Surrogate-model predictions

According to ML-estimated HSE06, a Pd-on-Si substitution next to a N interstitial defect in 4H-SiC [#186] (remark: shallow levels aren't counted) has a trap level Et − Ev (3-/2-) of 3.12 eV.